The numbers that follow are not calculations or measurements: all are machine-learned estimates of what the specified method would give. Some random noise has been added.

This section concerns the O_i defect located at the SiGe3 (001)/amorphous Al0.7Ca0.3O1.35 boundary (remark: an idealized interface; a learned potential made the glass), whose segregation energy per dopant atom in ML-DFT (r2SCAN) is 0.2 eV.
With the ML-hybrid DFT (HSE06) functional, the pair binding energy for neutral defects (isolated defects minus complex) for a vanadium dopant on a silicon site adjacent to a fluorine dopant on a carbon site in 3C-SiC (F-43m, cubic) works out to 1.5 eV.
With exchange and correlation described by ML-hybrid DFT (HSE06), the association energy for neutral defects (isolated defects minus complex) for Ru on Si's site next to Sr on Si's site in zinc-blende SiGe (F-43m, an ordered alloy) is about 0.72 eV.
ML-DFT (r2SCAN) puts the interfacial dopant segregation energy for interstitial palladium where Mo (bcc) meets Ge (100) (remark: an idealized interface) at -1.79 eV.
In the case of the chromium interstitial at the SiGe (100) face beneath a layer of Be (remark: an idealized interface), the segregation energy (best interface site versus semiconductor bulk, negative values favour pile-up) from ML-DFT (r2SCAN) is -1.4 eV.
When a single boron interstitial located at the Si (110)/GdSi (FeB type) boundary (remark: an idealized interface) is treated with ML-DFT (r2SCAN), the dopant segregation energy (positive if the dopant prefers the semiconductor interior to every interface site) is about -4.4 eV.
The ML-hybrid DFT (HSE06) data give the binding energy of the added interstitial for manganese at an interstitial site attached to a vacancy whose nearest neighbours include one Se in diamond cubic Si (Fd-3m) (remark: all defects neutral) as 3.3 eV.
Evaluating the relaxed film-substrate work of separation for RuAl (110) on Y-terminated aluminium diboride-type YB2 (11-21) with chlorine at a dose of 8.4e14 cm^-2 between them (remark: this method has passed no lab check, and failed one on pairs that react) with ML-r2SCAN+rVV10 gives about 0.9 J/m².
Q: What is the ML-DFT (r2SCAN) interface segregation energy (lowest-energy interface site minus semiconductor bulk site) for molybdenum at an interstitial site at the buried interface of Co-covered SiGe (110) (remark: an idealized interface)? A: -2.7 eV.
Our ML-hybrid DFT (HSE06) estimate of the binding energy (positive if they attract) (between neutral defects) for a pair made of interstitial Zr and interstitial Ru in zinc-blende SiGe (an ordered alloy) is 1.6 eV.
